A sulfur vacancy (VS) in Nb3In3Te5Au10S12 (Pm) was studied in ML-DFT-HSE06 (remark: further charges may be stable), where its (0/1-) thermodynamic transition level above the valence band edge equals 1.0 eV.
Within ML-r2SCAN with HSE06 band edges, Sn on V's site in LaV2O6(IO3) (Pbcm) (remark: further charges may be stable) is found to have a (0/1-) thermodynamic transition level above the valence band edge of 1.7 eV.
Within ML-DFT-HSE06, Ga on Si's site in Ca2Si (Pnma) (remark: further charges may be stable) is found to have a (0/1-) thermodynamic transition level above the valence band edge of 0.3 eV.
A substitutional zirconium impurity at the lanthanum site (ZrLa) in La2CuGaSe5 (Cmc21) was studied in ML-DFT-HSE06 (remark: further charges may be stable), where its (0/1-) thermodynamic transition level above the valence band edge equals 1.5 eV.
Within ML-DFT-HSE06, a substitutional gallium impurity at the aluminum site (GaAl) in aluminum fluoride (AlF3) (R-3c) (remark: further charges may be stable) is found to have a (0/1-) thermodynamic transition level above the valence band edge of 8.3 eV.
Within ML-DFT-HSE06, Mg on Ga's site in Ag2GaAlTe4 (I-4) (remark: further charges may be stable) is found to have a (0/1-) thermodynamic transition level above the valence band edge of 0.0 eV.
Within ML-r2SCAN with HSE06 band edges, a substitutional bromine impurity at the tellurium site (BrTe) in osmium ditelluride (OsTe2) (Pnnm) (remark: further charges may be stable) is found to have a (0/1-) thermodynamic transition level above the valence band edge of 0.9 eV.
A substitutional lithium impurity at the beryllium site (LiBe) in Zn2BeO3 (Imm2) was studied in ML-r2SCAN with HSE06 band edges (remark: further charges may be stable), where its (0/1-) thermodynamic transition level above the valence band edge equals 0.7 eV.